# A fitted model's guesses (not calculations)

Ge2 Hf6 O6 Si1 in R3, #146 by ML-HSE06 => predicted band gap Eg 0.2 eV
Cl1 Sb2 Se1 in R-3m, #166 by ML-r2SCAN+rVV10 => E_f -0.4 eV per atom
ZnS in P3221, (10-10) surface, from the bulk band edges by ML-HSE06 => ionization potential (IP) 6.7 eV
amorphous SiO2/HfO2 with an oxide layer of 75% Eu and 25% La by ML-r2SCAN (remark: a learned potential made the glass; this method failed a lab check; the HfO2 is largely crystalline) => ΔVT -0.46 V
Ba2ZnAs2 (010) [Ibam] deposited on Sb2S3 (100) [Pnma] by ML-r2SCAN+rVV10 with HSE06 band edges => valence band offset (film relative to the substrate) 1.3 eV
Br2 Cu3 O6 Se2 in C2/m, #12 by ML-r2SCAN+rVV10 and HSE06 => static εr 9
Ge2 Hf2 Zr1 in P4/mbm, #127, (210) facet by ML-RPBE => RPBE-calculated hydrogen adsorption energy ΔE_H* -1.1 eV
C1 Mo1 Ta1 Zn1 in P-3m1, #164 by ML-r2SCAN => plasma frequency 4.1 eV
VPd2/AlN (000-1) contact by ML-r2SCAN => interfacial energy γ 2.1 J m-2
Na1 Sc3 Se4 in R-3m, #166 by ML-r2SCAN+rVV10 => shear modulus 38 GPa
CsAu3Se2 in P-3m1, (10-12) surface, from the bulk band edges by ML-r2SCAN+rVV10 => ionization potential (IP) 5.0 eV
Na1 Sb1 Te2 in P6_3/mmc, #194 by ML-r2SCAN+rVV10 => bulk elastic modulus 33 GPa